Machine-learning estimates, not calculations

ML-HSE06 predicts that the Hf_Ga-Zn_Ga pair in wurtzite GaN has a binding energy (positive if they attract) (between neutral defects) of 3.43 eV.

ML-HSE06 predicts that C on O's site next to interstitial Co in alpha-quartz GeO2 [P3121] (remark: shallow levels aren't counted) has a ε(+1/0) above the valence band maximum of 3.55 eV.

ML-estimated HSE06 gives a complex of Si substituting for O and interstitial C in romarchite (SnO) (remark: shallow levels aren't counted) a thermodynamic +4/+2 level above the valence band of 0.05 eV.

surrogate HSE06 predicts that a single Sb atom replacing Si and substitutional Bi on the Ge site on neighbouring sites in zinc-blende SiGe (an ordered alloy) has a binding energy evaluated at mid-gap of -0.43 eV.

ML-predicted HSE06 predicts that the V_Hf-O_i complex in HfO2 [Pca21] has a binding energy (positive if they attract) (Fermi level at the host's own trapped hole's level) of 2.52 eV.

ML-predicted r2SCAN gives Nb_Ir + V_Ir complex in Ir (fcc) a diffusion barrier of 2.47 eV.

ML-predicted HSE06 gives the N_O-Zn_Al pair in θ-Al2O3 (remark: shallow levels aren't counted) a transition level above valence band (+3/+2) of 0.12 eV.

ML-estimated r2SCAN predicts that C(Co) diffusing via V(Co) in fluorite-type CoSi2 has an energy barrier for diffusion (excluding formation) of 2.78 eV.

estimated HSE06 gives one Mn atom in place of a host Zr atom next to substitutional In on the Zr site in monoclinic ZrO2 [P21/c] a reaction energy gain for In_Zr(-1) + Mn_Zr(+1) → In_Zr–Mn_Zr(0) of 0.37 eV.

estimated HSE06 gives a nearest-neighbor pair of a Cu interstitial and a Mg_Si substitution in α-quartz SiO2 [P3221] (remark: shallow levels aren't counted) an energy of the -1/-3 transition above the valence band top of 7.49 eV.

ML-r2SCAN gives diffusing Cl interstitials [+1] in WS2 [P63/mmc] (bulk 2H) a migration barrier of 0.86 eV.

estimated HSE06 predicts that a complex of a N atom occupying an O site and a N_i interstitial in wurtzite ZnO has a defect-pair binding energy for N_O(-1) + N_i(0) → N_O–N_i(-1) of 0.39 eV.

estimated HSE06 predicts that the O interstitial and substitutional Sc on the Ti site on neighbouring sites in anatase TiO2 has a binding energy (positive if they attract) (Fermi level at mid-gap) of 0.22 eV.

ML-r2SCAN predicts that Mo in interstitial configuration carrying total charge +1 in ZnSe (zinc-blende) has a migration barrier of 0.91 eV.

surrogate r2SCAN gives the +3 state of Br on interstitial sites in Sc2O3 [Ia-3] (bixbyite) a long-range migration barrier of 1.95 eV.

ML-HSE06 predicts that Nb on Ga's site next to interstitial C in zinc-blende GaAs has an energy gain upon Nb_Ga(+1) + C_i(0) → Nb_Ga–C_i(+1) of 0.76 eV.

surrogate HSE06 predicts that substitutional P on the Si site in the first coordination shell of Ga on the C sublattice in 3C-SiC [F-43m] (remark: shallow levels aren't counted) has a transition level for +1/0 relative to the VBM of 0.69 eV.

ML-HSE06 gives a single Ag atom replacing Hf directly beside a single H interstitial in Hf0.5Zr0.5O2 in hafnia's polar orthorhombic form, with Hf and Zr in alternate (001) planes an energy released by the reaction Ag_Hf(0) + H_i(+1) → Ag_Hf–H_i(+1) of 0.53 eV.

ML-predicted HSE06 predicts that one C atom in place of a host Y atom in the first coordination shell of a single Ca atom replacing Y in bixbyite Y2O3 (remark: shallow levels aren't counted) has a CBM-referenced depth of ε(-2/-4) of 0.74 eV.

ML-HSE predicts that Y on In's site next to interstitial vanadium (V, which isn't a vacancy) in InGaZnO4 [P2/m] (an ordered alloy) (remark: shallow levels aren't counted) has a charge-state transition level (+2/+1) referenced to the VBM of 2.47 eV.

ML-estimated HSE06 gives substitutional Mo on the Ga sublattice beside Cl at an O site in β-Ga2O3 (remark: shallow levels aren't counted) a (+2/+1) level measured from the valence band maximum of 2.57 eV.

estimated HSE06 gives W in place of one Al atom next to a Ni_i interstitial in zinc-blende AlAs [F-43m] (remark: shallow levels aren't counted) a +3/+2 level relative to the VBM of 0.19 eV.

surrogate r2SCAN gives Sc migration by the interstitial mechanism in C [Fd-3m] (diamond-cubic, charge +1) a hopping barrier for long-range diffusion of 2.27 eV.

ML-estimated HSE06 predicts that the 1NN complex of C occupying one In site with one Fe atom in an interstitial position in In0.5Ga0.5As, with In and Ga in alternate (001) planes (the real alloy is mostly random) (remark: shallow levels aren't counted) has a +2/+1 level, VBM-referenced of 0.3 eV.